Task: estimate the ML-HSE result for ordered Cd₀.₅Zn₀.₅F₂ [No. 88].
Answer: estimated electronic band gap 5.68 eV

Q: What does ML-HSE give for BiAlIr₂Nb₂ [No. 122]?
A: The estimated electronic band gap is 0.93 eV.

Task: estimate the ML-HSE result for CaMg7O8 [Fm-3m].
Answer: estimated electronic band gap 6.27 eV

Task: estimate the ML-HSE result for SnZn₃BaN₄ [No. 8].
Answer: estimated electronic band gap 1.31 eV

Task: estimate the ML-HSE result for Ir₂NbMg [No. 123].
Answer: estimated electronic band gap 0.00 eV

Task: estimate the ML-HSE result for La₁₃Cs₁₁N₂Se₃S₂₀ [No. 6].
Answer: estimated electronic band gap 1.99 eV

Q: What does ML-HSE give for NaLi3Nb4O12 [Im-3]?
A: The estimated electronic band gap is 3.67 eV.

Task: estimate the ML-HSE result for Mg14NiCrO16 [P4/mmm].
Answer: estimated electronic band gap 1.67 eV

Task: estimate the ML-HSE result for AuSn₄Fe₃Al₉Rb₃ [No. 59].
Answer: estimated electronic band gap 0.00 eV

Task: estimate the ML-HSE result for SnGd₂At₂ [No. 164].
Answer: estimated electronic band gap 0.29 eV

Task: estimate the ML-HSE result for N₂H₈Mo₄O₁₃ [No. 2].
Answer: estimated electronic band gap 4.52 eV

Q: What does ML-G0W0 with spin-orbit coupling give for BiBaBS₄ [No. 12]?
A: The estimated electronic band gap is 3.05 eV.